{"formula": "amorphous Zr74Al16Fe10 oxide", "xc": "ML-DFT (r2SCAN)", "remark": "a learned potential made the glass", "zero-frequency dielectric constant": 20.9}
{"formula": "amorphous Hf51Zr29Al12Mg8 oxide", "xc": "ML-DFT (r2SCAN)", "remark": "a learned potential made the glass", "zero-frequency dielectric constant": 19.0}
{"formula": "a-Ge0.81Hf0.15Ca0.04O1.149N0.541", "xc": "ML-DFT (r2SCAN)", "remark": "a learned potential made the glass", "zero-frequency dielectric constant": 10.9}
{"formula": "a-Si57In43", "xc": "ML-DFT (r2SCAN)", "remark": "a learned potential made the glass", "zero-frequency dielectric constant": 20.5}
{"formula": "amorphous Si60Ta40 oxide", "xc": "ML-DFT (r2SCAN)", "remark": "a learned potential made the glass", "zero-frequency dielectric constant": 7.6}
{"formula": "amorphous B36Nb30Na21Ti13 oxide", "xc": "ML-DFT (r2SCAN)", "remark": "a learned potential made the glass", "zero-frequency dielectric constant": 12.1}
{"formula": "amorphous 68.8Nb2O5-11In2O3-16.5HfO2-3.7Ga2O3 (mol%)", "xc": "ML-DFT (r2SCAN)", "remark": "a learned potential made the glass", "zero-frequency dielectric constant": 21.0}
{"formula": "amorphous Sc81Ga13W3Mg3 oxide", "xc": "ML-DFT (r2SCAN)", "remark": "a learned potential made the glass", "zero-frequency dielectric constant": 19.1}
{"formula": "a-Zr0.38Si0.35Al0.27O0.281N1.056", "xc": "ML-DFT (r2SCAN)", "remark": "a learned potential made the glass", "zero-frequency dielectric constant": 16.7}
{"formula": "amorphous Si55Mg29K9Zn7 oxide", "xc": "ML-DFT (r2SCAN)", "remark": "a learned potential made the glass", "zero-frequency dielectric constant": 6.38}
{"formula": "amorphous 59.6HfO2-24.2Al2O3-16.1SiO2 (mol%)", "xc": "ML-DFT (r2SCAN)", "remark": "a learned potential made the glass", "zero-frequency dielectric constant": 12.7}
{"formula": "amorphous 50Ta2O5-19.5Bi2O3-30.5ZrO2 (mol%)", "xc": "ML-DFT (r2SCAN)", "remark": "a learned potential made the glass", "zero-frequency dielectric constant": 22.3}
{"formula": "a-Si73H18O9 (mass density 2.402 g cm⁻³)", "xc": "ML-DFT (r2SCAN)", "remark": "a learned potential made the glass", "zero-frequency dielectric constant": 14.4}
{"formula": "amorphous Al50B43Si7 oxide", "xc": "ML-DFT (r2SCAN)", "remark": "a learned potential made the glass", "zero-frequency dielectric constant": 5.82}
{"formula": "amorphous Sb24P11Se65", "xc": "ML-DFT (r2SCAN)", "remark": "a learned potential made the glass", "zero-frequency dielectric constant": 20.9}
{"formula": "amorphous 70.1TiO2-29.9Y2O3 (mol%)", "xc": "ML-DFT (r2SCAN)", "remark": "a learned potential made the glass", "zero-frequency dielectric constant": 23.9}
{"formula": "amorphous 57HfO2-16.3La2O3-26.7ZrO2 (mol%)", "xc": "ML-DFT (r2SCAN)", "remark": "a learned potential made the glass", "zero-frequency dielectric constant": 22.0}
{"formula": "a-Ge25In12Te50Se13", "xc": "ML-DFT (r2SCAN)", "remark": "a learned potential made the glass", "zero-frequency dielectric constant": 24.1}
{"formula": "a-Al0.7Hf0.22Si0.08O0.877N0.515", "xc": "ML-DFT (r2SCAN)", "remark": "a learned potential made the glass", "zero-frequency dielectric constant": 11.9}
{"formula": "amorphous Ta56H19N16O9 at 2.040 g/cm³", "xc": "ML-DFT (r2SCAN)", "remark": "a learned potential made the glass", "zero-frequency dielectric constant": 17.1}
{"formula": "amorphous 25.7Ta2O5-17.1Nb2O5-28.6HfO2-28.6SrO (mol%)", "xc": "ML-DFT (r2SCAN)", "remark": "a learned potential made the glass", "zero-frequency dielectric constant": 17.4}
{"formula": "amorphous 65TeO2-35SiO2 (mol%)", "xc": "ML-DFT (r2SCAN)", "remark": "a learned potential made the glass", "zero-frequency dielectric constant": 13.6}
{"formula": "amorphous 23.5In2O3-43.2GeO2-33.3WO3 (mol%)", "xc": "ML-DFT (r2SCAN)", "remark": "a learned potential made the glass", "zero-frequency dielectric constant": 10.9}
{"formula": "amorphous 26.6Ta2O5-31.6ZrO2-29.1GeO2-12.7HfO2 (mol%)", "xc": "ML-DFT (r2SCAN)", "remark": "a learned potential made the glass", "zero-frequency dielectric constant": 15.8}